Within ML-DFT (r2SCAN), Sr₂MgPd₂Ru (Ibam, orthorhombic) is found to have a plasma frequency along the direction where it is lowest of 1.9 eV.
La₂Ag₃Zn₄ (P3̄m1, trigonal) was studied in ML-DFT (r2SCAN), where its plasma frequency along the direction where it is lowest equals 3.6 eV.